Estimated by a model fitted to DFT

When the P4/mbm RbAlF4(100)/P4/mmm K2PdCl4(111) interface is calculated with ML-estimated r2SCAN+rVV10, the W_sep is 0.39 J/m^2.
When the Pm-3m NdCd(100)/Pm-3m SrTiO3(100) interface is calculated with ML-estimated r2SCAN+rVV10 (remark: this method failed a lab check: work of separation), the W_sep is 3.17 J/m^2.
When Cmcm CaAg(111) on Fm-3m LaP(100) is calculated with ML-estimated r2SCAN+rVV10 (remark: this method failed a lab check: work of separation), the W_sep is 1.1 J/m^2.
When the Fm-3m Na2Se(111)/Fm-3m Xe(110) interface is calculated with ML-estimated r2SCAN+rVV10, the W_sep is 0.12 J/m^2.